F2Ni (R-3m, #166), migration of the Ni interstitial, ion charge: 2, path: the easiest by ML-HSE06 on a learned potential's paths → migration energy ΔE_m 1.39 eV
As14Cs8FO3V (P1, #1), Cs vacancy diffusion, ion charge: 2, path: the easiest by ML-HSE06 on a learned potential's paths → migration energy ΔE_m 0.41 eV
AgBa2GaSe4 (P1, #1), migration of the Ag interstitial, ion charge: 1, path: the easiest by ML-r²SCAN on a learned potential's paths → migration energy ΔE_m 0.18 eV
ZnGaPS (R3m), P migration by the vacancy mechanism, charge: 1, path: the easiest by ML-r²SCAN on a learned potential's paths → migration energy ΔE_m 1.73 eV
Mg3Zn2 (P4132, #213), Mg vacancy diffusion, path: the easiest by ML-r²SCAN on a learned potential's paths → migration energy ΔE_m 0.44 eV
Mg2N3Nb (R3m, #160), N vacancy diffusion, ion charge: -3, path: the easiest by ML-HSE06 on a learned potential's paths → migration energy ΔE_m 1.57 eV
Zr2Nb4Al3C3 (C2/c), Nb migration by the vacancy mechanism, path: the easiest by ML-r²SCAN on a learned potential's paths → migration energy ΔE_m 4.06 eV
O8Pb2Ti3 (P4332, #212), migration of the Pb interstitial, ion charge: 2, path: the easiest by ML-HSE06 on a learned potential's paths → migration energy ΔE_m 0.43 eV
CsErS2 (P63/mmc, #194), S vacancy diffusion, ion charge: -2, path: the easiest by ML-HSE06 on a learned potential's paths → migration energy ΔE_m 1.30 eV
Cd4S5Sn (I4, #79), S vacancy diffusion, ion charge: -2, path: the easiest by ML-r²SCAN+rVV10 on a learned potential's paths → migration energy ΔE_m 1.13 eV
O8Si3Sn (Immm, #71), O vacancy diffusion, path: the easiest by ML-r²SCAN on a learned potential's paths → migration energy ΔE_m 1.44 eV
O8P2PbV (C2/m, #12), Pb vacancy diffusion, ion charge: 2, path: the easiest by ML-HSE06 on a learned potential's paths → migration energy ΔE_m 1.94 eV
Al3Fe (Pm-3n, #223), Al vacancy diffusion, path: the easiest by ML-r²SCAN on a learned potential's paths → migration energy ΔE_m 0.35 eV
CsBr·C2O (Cmcm, #63), C vacancy diffusion, ion charge: 1, path: the easiest by ML-r²SCAN on a learned potential's paths → migration energy ΔE_m 0.92 eV
NiAs-type IrTe, migration of the Ir interstitial, path: the easiest by ML-r²SCAN on a learned potential's paths → migration energy ΔE_m 1.24 eV
CdBeSe2 (I-42d), Cd migration by the vacancy mechanism, charge: 2, path: the easiest by ML-HSE06 on a learned potential's paths → migration energy ΔE_m 0.80 eV
Y2VO5 (Pnma), Y migration by the vacancy mechanism, charge: 1, path: the easiest by ML-HSE06 on a learned potential's paths → migration energy ΔE_m 2.38 eV
AgInZrS4 (Pnna), S migration by the vacancy mechanism, charge: -2, path: the easiest by ML-r²SCAN+rVV10 on a learned potential's paths → migration energy ΔE_m 0.85 eV
Mn3O8SiY (R3m, #160), O vacancy diffusion, ion charge: -2, path: the easiest by ML-r²SCAN on a learned potential's paths → migration energy ΔE_m 0.62 eV
MnO4Sr2 (I41/acd, #142), migration of the Sr interstitial, ion charge: 2, path: the easiest by ML-r²SCAN+U on a learned potential's paths → migration energy ΔE_m 1.00 eV
CoO6Sr2Y (P1, #1), migration of the O interstitial, ion charge: -2, path: the easiest by ML-r²SCAN+U on a learned potential's paths → migration energy ΔE_m 0.91 eV
CCuMo2 (P63/mmc, #194), migration of the Cu interstitial, path: the easiest by ML-r²SCAN on a learned potential's paths → migration energy ΔE_m 0.24 eV
AgAlTe2 (I-42d), Ag migration by the interstitial mechanism, charge: 1, path: the easiest by ML-HSE06 on a learned potential's paths → migration energy ΔE_m 0.12 eV
As3BGa2O12 (P63/m, #176), O vacancy diffusion, ion charge: -2, path: the easiest by ML-HSE06 on a learned potential's paths → migration energy ΔE_m 0.95 eV